About these data: all values are estimated by a machine-learned model of the named method and are neither calculated nor measured. Some random noise has been added.

Within ML-predicted HSE06, the neutral binding energy (referenced to the two isolated neutral defects, positive if pairing is favoured) for an extra H atom between lattice sites and one Na atom in place of a host Ge atom on neighbouring sites in SiGe, ordered as zinc blende (the real alloy is random) comes to 2.19 eV.
If ML-predicted HSE06 is used for a pair of adjacent defects in germanium comprising Li substituting for Ge and Si substituting for Ge, the resulting binding energy (separated minus paired, all defects neutral) is about 0.25 eV.
Based on ML-predicted HSE06, the association energy (energy released on pairing, with all species neutral) for silicon with a single Ta interstitial sitting right next to Li occupying one Si site is estimated at about 3.00 eV.
Going by ML-predicted HSE06, the neutral complex binding energy for substitutional Sr with substitutional Cr on the Ge site as its nearest neighbour in germanium should be 2.05 eV.
If you need the pairwise binding energy for one Mg atom in place of a host Si atom and an extra B atom between lattice sites side by side in SiGe, ordered as zinc blende (the real alloy is random) (remark: all defects neutral), ML-predicted HSE06 gives 1.8 eV.
The ML-predicted HSE06 result for the neutral-interstitial binding energy of an extra Li atom between lattice sites held at the vacancy-centred BV cluster in Ge (Fd-3m) is 2.2 eV.
Applied to the complex formed when one Au atom in an interstitial position joins the dopant-decorated vacancy Ga3V in silicon, ML-predicted HSE06 gives the attachment energy (one extra neutral interstitial joining a neutral cluster, positive if bound) as 4.0 eV.
The ML-predicted HSE06 number for the total association energy (energy released when the vacancy and all dopants come together, all species neutral) of a single Si2AlV defect in Ge is about 1.23 eV.
